Estimates for ideal, clean interfaces

At the ML-predicted r²SCAN+rVV10 level, Ba2MgWO6(111) deposited on Al5C3N(0001) shows an interface separation energy of 1.2 J m⁻².

According to ML-predicted r²SCAN+rVV10, Co2MnGe(100) deposited on V3B4(001) has an interface separation energy of 5.2 J m⁻².

At the ML-predicted r²SCAN+rVV10 level, PtSi(011) deposited on MnGa(001) shows an interface separation energy of 3.1 J m⁻².

According to ML-predicted r²SCAN+rVV10, Al(100) deposited on In(110) has an interface separation energy of 1.3 J m⁻².

At the ML-predicted r²SCAN+rVV10 level, TaO2(101) deposited on Ta2B(101) shows an interface separation energy of 3.3 J m⁻².

According to ML-predicted r²SCAN+rVV10, MgPd(110) deposited on Cu2CdSiTe4(001) (remark: this method failed a lab check: work of separation) has an interface separation energy of 1.1 J m⁻².

At the ML-predicted r²SCAN+rVV10 level, Tb(0001) deposited on MgTi2O5(001) (remark: this method failed a lab check: work of separation) shows an interface separation energy of 2.4 J m⁻².

At the ML-predicted r²SCAN+rVV10 level, P63/mcm Hf5Ge3(0001) on Fm-3m Co2FeAl(111) shows an interface separation energy of 4.3 J m⁻².